{"compound": "In1 Mn1 P5 Sn1 Zn1", "space_group": "No. 5", "system": "O substituting for P", "method": "ML-r²SCAN+rVV10 with HSE06 band edges", "remark": "further charges may be stable", "(0/+1) level relative to the valence band maximum [eV]": 0.69}
{"compound": "Cu1 Hf2 La1 N4", "space_group": "No. 63", "system": "Nb substituting for Hf", "method": "ML-HSE06", "remark": "further charges may be stable", "(0/+1) level relative to the valence band maximum [eV]": 0.85}
{"compound": "Se5 Te1", "space_group": "No. 5", "system": "Cl substituting for Se", "method": "ML-r²SCAN+rVV10 with HSE06 band edges", "remark": "further charges may be stable", "(0/+1) level relative to the valence band maximum [eV]": 0.63}
{"compound": "Fr1 Gd1 S2", "space_group": "No. 166", "system": "S-site vacancy", "method": "ML-HSE06", "remark": "further charges may be stable", "(0/+1) level relative to the valence band maximum [eV]": 2.87}